These calculated values have been blurred a little, so none is exact

Formula	Symmetry	Case	Theory	Remark	Ε(-1/-2) measured down from the conduction band edge [eV]
wurtzite AlN	P63mc	nearest-neighbour configuration of Si at a site normally held by Al and one Zr atom in place of a host Al atom	approximate HSE06	the host may rearrange around Si_Al–Zr_Al(-1); the host may rearrange around Si_Al–Zr_Al(-2)	0.07